rhombohedral HgCd₂O₃ (R3̄m), point defect N(O); ML-r2SCAN with HSE06 band edges (remark: further charges may be stable); (1+/0) level relative to the valence band maximum 0.7 eV
K3Tb(PO4)2 (P21/m), O vacancy; ML-DD-RSH-CAM (remark: further charges may be stable; 4f levels left out); (1+/0) level relative to the valence band maximum 4.5 eV
monoclinic Ca₄Nb₂O₉ (P2₁/c), point defect La(Ca); ML-HSE06 (remark: further charges may be stable); (1+/0) level relative to the valence band maximum 4.5 eV
cubic Al₂GeS₄ (Fd3̄m), point defect Ge(S); ML-r2SCAN+rVV10 with HSE06 band edges (remark: further charges may be stable); (1+/0) level relative to the valence band maximum 0.7 eV
monoclinic ZrTiO₄ (P2/c), point defect Nb(Zr); ML-HSE06 (remark: further charges may be stable); (1+/0) level relative to the valence band maximum 3.4 eV
YCuO2 (R-3m), interstitial H; ML-r2SCAN with HSE06 band edges (remark: further charges may be stable); (1+/0) level relative to the valence band maximum 1.6 eV
monoclinic Ba₂GeTe₂Se₂ (P2₁/m), point defect Sb(Ge); ML-HSE06 (remark: further charges may be stable); (1+/0) level relative to the valence band maximum 0.6 eV
BaScPO5 (P41), Sc vacancy; ML-r2SCAN with HSE06 band edges (remark: further charges may be stable); (1+/0) level relative to the valence band maximum 1.1 eV
rhombohedral Ga₂AsP (R3m), point defect Si(Ga); ML-r2SCAN with HSE06 band edges (remark: further charges may be stable); (1+/0) level relative to the valence band maximum 1.8 eV
tetragonal Cu₂InAlS₄ (I4̄), point defect Ni(Cu); ML-HSE06 (remark: further charges may be stable); (1+/0) level relative to the valence band maximum 0.8 eV
orthorhombic HgB₄S₇ (Pmn2₁), point defect Co(S); ML-HSE06 (remark: further charges may be stable); (1+/0) level relative to the valence band maximum 1.1 eV
triclinic Hf₇ZrO₁₆ (P1), point defect V(O); ML-HSE06 (remark: further charges may be stable); (1+/0) level relative to the valence band maximum 4.1 eV
triclinic Ca₃TiZn₄Se₃O₆ (P1̄), point defect N(O); ML-r2SCAN with HSE06 band edges (remark: further charges may be stable); (1+/0) level relative to the valence band maximum 0.2 eV
Ba2CaAl2P4 (C2/m), Se on P's site; ML-HSE06 (remark: further charges may be stable); (1+/0) level relative to the valence band maximum 1.0 eV
Cu2CdSnSe2S2 (C2), interstitial H; ML-r2SCAN with HSE06 band edges (remark: further charges may be stable); (1+/0) level relative to the valence band maximum 0.8 eV
Ba2Ge (Pnma), As on Ge's site; ML-HSE06 (remark: further charges may be stable); (1+/0) level relative to the valence band maximum 0.3 eV